These calculated values have been blurred a little, so none is exact

According to approximate r2SCAN, rhenium migration by the vacancy mechanism in Nb [Im-3m] (bcc, on Nb's site, paired with a vacancy of Nb) has a migration enthalpy (in all three dimensions) of 1.63 eV. According to approximate r2SCAN, Cu migration by the interstitial mechanism in Si2N2O [Cmc21] (orthorhombic, charge +1) has a hopping barrier for long-range diffusion (along [0 0 1]) of 0.07 eV. At the approximate r2SCAN level, the Si interstitial in the +2 charge state in Y3Al5O12 (garnet) (remark: 1 of the search's elastic bands or relaxations gave no result, which could hide a lower path; In r2SCAN a form with the displaced host atom further from the guest, or the host further rearranged, lies up to 0.4 eV below the lowest compact form) shows a migration energy (in all three dimensions) of 1.08 eV. At the approximate r2SCAN level, Re migration by the vacancy mechanism in Cu [Fm-3m] (fcc, on Cu's site, paired with a vacancy of Cu) (remark: The lowest form has the vacancy as far from the guest as the definition allows, so they may repel, and be kept together only by the definition) shows a hopping barrier for long-range diffusion (in all three dimensions) of 1.18 eV.